Calculated results with some random noise added

{"compound": "ferroelectric orthorhombic HfO2", "system": "C_O substitution paired with Sr on the Hf site", "method": "approximate HSE06", "remark": "C_O–Sr_Hf(+4) has rearranged away from the named sites; C_O–Sr_Hf(+4) may not be converged", "ε(+4/+1) referenced to the valence band edge [eV]": 2.99}
{"compound": "α-Al2O3", "system": "Ca_Al-Cl_O pair", "method": "approximate HSE06", "complex binding energy, Ca_Al(+1) + Cl_O(+1) → Ca_Al–Cl_O(+2) [eV]": 0.14}
{"compound": "wurtzite AlN", "system": "first-neighbour pair formed by O on the N sublattice and one N atom in an interstitial position", "method": "approximate HSE06", "remark": "O_N–N_i(+2) is lower with its parts further apart; the host may rearrange around O_N–N_i(+2)", "fixed-charge binding energy (q = +2) [eV]": -1.15}
{"compound": "silicon", "system": "complex of boron replacing a silicon atom and gallium replacing a silicon atom", "method": "approximate HSE06", "energy gain upon B_Si(-1) + Ga_Si(-1) → B_Si–Ga_Si(-2) [eV]": -0.25}
{"compound": "Hf0.5Zr0.5O2 in hafnia's polar orthorhombic form, with Hf and Zr in alternate (001) planes", "system": "Sr at a site normally held by Hf with the Ti-on-Hf substitution as its nearest neighbour", "method": "approximate HSE06", "binding energy of the complex formed via Sr_Hf(-2) + Ti_Hf(0) → Sr_Hf–Ti_Hf(-2) [eV]": 0.42}
{"compound": "alpha-quartz SiO2", "space_group": "P3221", "system": "nearest-neighbour pair of a single C atom replacing Si and Ga occupying one Si site", "method": "approximate HSE06", "binding energy evaluated at mid-gap [eV]": 0.54}
{"compound": "fluorite CaF2", "system": "O on F's site next to interstitial H", "method": "approximate HSE06", "energy gain upon O_F(-1) + H_i(+1) → O_F–H_i(0) [eV]": 2.93}
{"compound": "monoclinic Ga2O3", "system": "one Li atom in place of a host Ga atom as a nearest neighbour of the Li-on-Ga substitution", "method": "approximate HSE06", "binding energy in the neutral charge state [eV]": 1.23}
{"compound": "Cu2O", "system": "Li(i) in the +1 charge state, cuprite", "method": "approximate HSE06", "migration barrier (in all three dimensions) [eV]": 0.02}
{"compound": "zinc-blende GaAs", "space_group": "F-43m", "system": "substitutional Ga on the As sublattice paired with Sn at a Ga site", "method": "approximate HSE06", "remark": "Ga_As–Sn_Ga(0) can rearrange into a lower defect; Ga_As–Sn_Ga(-1) can rearrange into a lower defect", "transition level above valence band (0/-1) [eV]": 0.39}
{"compound": "SiGe, ordered as zinc blende (the real alloy is random)", "system": "1NN complex of P on the Ge sublattice with the P_Ge substitutional defect", "method": "approximate HSE06", "remark": "P_Ge–P_Ge can rearrange into a lower defect", "defect-pair binding energy for P_Ge(+1) + P_Ge(+1) → P_Ge–P_Ge(+2) [eV]": -0.6}
{"compound": "monoclinic ZrO2", "system": "Y substituting for Zr adjacent to one Ta atom in place of a host Zr atom", "method": "approximate HSE06", "ε(+1/0) measured down from the conduction band edge [eV]": 4.67}
{"compound": "hafnon, HfSiO4", "system": "N on O's site next to Ti on Hf's site", "method": "approximate HSE06", "ε(+3/+2) referenced to the valence band edge [eV]": 1.37}
{"compound": "rhombohedral LaAlO3", "system": "first-neighbour pair formed by an empty O lattice site and a vacancy on the La sublattice", "method": "approximate HSE06", "neutral-state association energy [eV]": 7.36}